Surrogate-model predictions

At the ML-HSE06 level, As on Hf's site next to Sr on Hf's site in HfO2 [Pca21] shows a complex binding energy for neutral pair from neutral constituents (energy cost of separating the pair) of 3.25 eV.